Output of a DFT surrogate for possibly hypothetical materials.

Calculations on Pm-3m RuAl (110)/P6_3mc AlN (10-10) with ML-r2SCAN+rVV10 with HSE06 band edges (remark: this method failed a lab check) yield a ΦBn of 3.04 eV.
With ML-r2SCAN+rVV10 with HSE06 band edges, we obtain for I4/mmm WSi2 (001)/Immm Sr2PdO3 (001) (remark: this method failed a lab check) a ΦBn of 0.58 eV.
With ML-r2SCAN+rVV10 with HSE06 band edges, we obtain for P4/mmm MnAl (001)/Fd-3m C (100) (remark: this method failed a lab check) a ΦBn of 4.27 eV.
Calculations on Fm-3m Co2FeAl (110)/I4_1/a BaWO4 (001) with ML-r2SCAN+rVV10 with HSE06 band edges (remark: this method failed a lab check) yield a ΦBn of 1.76 eV.